Machine-learning estimates, not calculations

At the estimated r2SCAN+rVV10 level, Fm-3m Co2MnGe(100) on Pmc21 InGaN2(100) [wurtzite (11-20)] (remark: this method failed a lab check: work of separation) shows a work of separation of 3.09 J/m².
At the estimated r2SCAN+rVV10 level, a CdCN2 (01-12)/ThOS (001) stack shows a work of separation of 0.47 J/m².
According to estimated r2SCAN+rVV10, Fm-3m ScS(100) on P63/mmc LaSeF(10-10) (remark: this method failed a lab check: work of separation) has a work of separation of 0.66 J/m².
At the estimated r2SCAN+rVV10 level, an YGa2 (11-20)/K2PtCl4 (100) stack (remark: this method failed a lab check: work of separation) shows a work of separation of 0.36 J/m².
According to estimated r2SCAN+rVV10, P213 CoSi(110) on Fddd Sc2Se3(001) (remark: this method failed a lab check: work of separation) has a work of separation of 0.94 J/m².
According to estimated r2SCAN+rVV10, a V (110)/HfSe3 (001) stack (remark: this method failed a lab check: work of separation) has a work of separation of 2.58 J/m².
At the estimated r2SCAN+rVV10 level, a NaMgF3 (001)/ErNiSb (110) stack shows a work of separation of 0.82 J/m².
According to estimated r2SCAN+rVV10, the SiC (11−20) (4H type)/V (110) interface (remark: this method failed its lab check) has a work of separation of 4.71 J/m².
At the estimated r2SCAN+rVV10 level, a NbPd3 (101)/HgCdO2 (100) stack (remark: this method failed a lab check: work of separation) shows a work of separation of 3.77 J/m².
According to estimated r2SCAN+rVV10, P63/mmc Ru2B3(10-12) on Fd-3m Ge(100) (remark: this method failed a lab check: work of separation) has a work of separation of 2.61 J/m².
According to estimated r2SCAN+rVV10, Fm-3m Co(100) on P6/mmm AlB2(0001) has a work of separation of 4.82 J/m².
According to estimated r2SCAN+rVV10, P-3m1 Ta2C(0001) on P42/mnm MgF2(101) (remark: this method failed a lab check: work of separation) has a work of separation of 1.24 J/m².